All values below are estimates from a machine-learned model of what the named method would give, not calculations or measurements. Some random noise has been added.

The estimated r2SCAN meta-GGA prediction for the best-site segregation energy of the O_i defect at the junction of Au and Ge(111) (remark: an idealized interface) is -0.57 eV.
The estimated r2SCAN meta-GGA functional places the interface segregation energy (lowest-energy interface site minus semiconductor bulk site) for a substitutional Sb atom at the interface between Pt2Sn3 and Si(100) (remark: an idealized interface) at -1.3 eV.
Question: For a single Cu interstitial at the buried interface of Ti3Au (relaxed from COD 1510314)-covered Si(100) (remark: an idealized interface), what is the segregation energy (dopant energy at the best interface site minus that inside the semiconductor) in estimated r2SCAN meta-GGA? Answer: -1.3 eV.
With the estimated r2SCAN meta-GGA functional, the minimum segregation energy (interface minus semiconductor interior, at the most favourable site) for one S atom in an interstitial position at the buried interface of YRh2-covered Si(100) (remark: an idealized interface) works out to -2.0 eV.
Applied to an extra H atom between lattice sites at the boundary between SiGe(100) and a film of Yb3Si5 (remark: an idealized interface), estimated r2SCAN meta-GGA gives the bulk-to-interface segregation energy as -1.2 eV.
The segregation energy per atom (most stable interface position minus a position inside the semiconductor) obtained with estimated r2SCAN meta-GGA for an interstitial Pd atom located at the Si(110)/Ni3B boundary (remark: an idealized interface) is about -1.7 eV.
We consider interstitial C at an interface site in the amorphous Al0.6Si0.4O1.7/Si(100) stack (remark: an idealized interface; a learned potential made the glass), for which the estimated r2SCAN meta-GGA bulk-to-interface segregation energy is -1.4 eV.
Density functional theory with estimated r2SCAN meta-GGA puts the best-site segregation energy (interface minus semiconductor interior) for In at a site normally held by Si at the Ca/SiGe(110) interface (remark: an idealized interface) at -0.6 eV.
At the estimated r2SCAN meta-GGA level, the segregation energy (dopant energy at the best interface site minus that inside the semiconductor) for a single Na interstitial at an interface site in the ScPt3/Si(111) stack (remark: an idealized interface) is -1.8 eV.
Note on one Zn atom in place of a host Si atom placed at the WSi2-on-Si(100) interface (remark: an idealized interface): segregation energy (negative when the best interface site is more stable than a site inside the semiconductor) with estimated r2SCAN meta-GGA is -1.3 eV.
The estimated r2SCAN meta-GGA value of the bulk-to-interface transfer energy (dopant energy at the best interface site minus that in the semiconductor) for N substituting for Si where HfGe (FeB type) meets SiGe(100) (remark: an idealized interface) is about -3.9 eV.
For a system consisting of Hf at an interstitial site placed at the Ti5Si3 (Mn5Si3 type)-on-SiGe(100) interface (remark: an idealized interface), the estimated r2SCAN meta-GGA best-site segregation energy (interface minus semiconductor interior) is about -3.39 eV.
Property: interface segregation energy (lowest-energy interface site minus semiconductor bulk site); system: Zn at an interstitial site at the interface of Pt2Ge on Si(100) (remark: an idealized interface); estimated r2SCAN meta-GGA value: about -2.39 eV.
